{"compound": "amorphous Te₀.₆₂Sb₀.₁₄Si₀.₁₄Se₀.₁", "method": "ML-r2SCAN+D3", "remark": "a learned potential made the glass", "formation energy E_f [eV per atom]": -0.01}
{"compound": "amorphous silicon magnesium yttrium oxynitride (Mg/(Si+Mg+Y) = 0.08, Y/(Si+Mg+Y) = 0.03, N/(N+O) = 0.39)", "method": "ML-r²SCAN", "remark": "a learned potential made the glass", "formation energy E_f [eV per atom]": -2.12}
{"compound": "amorphous Te₀.₆₅Si₀.₂₃As₀.₁₂", "method": "ML-r2SCAN+D3", "remark": "a learned potential made the glass", "formation energy E_f [eV per atom]": 0.05}
{"compound": "amorphous gallium-antimony-tellurium-selenium (19 at.% Ga, 16 at.% Sb, 51 at.% Te and 14 at.% Se)", "method": "ML-r2SCAN+D3", "remark": "a learned potential made the glass", "formation energy E_f [eV per atom]": -0.18}
{"compound": "amorphous Ge₀.₆₅Sc₀.₃₅O₁.₈₂", "method": "ML-r²SCAN", "remark": "a learned potential made the glass", "formation energy E_f [eV per atom]": -2.55}
{"compound": "amorphous Ta63As37 oxynitride with 5% N", "method": "ML-r²SCAN", "remark": "a learned potential made the glass", "formation energy E_f [eV per atom]": -2.47}
{"compound": "amorphous As₀.₅₃Ge₀.₂₅Ga₀.₁₈Te₀.₀₄", "method": "ML-r2SCAN+D3", "remark": "a learned potential made the glass", "formation energy E_f [eV per atom]": -0.19}
{"compound": "amorphous Ge31Al14S37Se18", "method": "ML-r2SCAN+D3", "remark": "a learned potential made the glass", "formation energy E_f [eV per atom]": -0.46}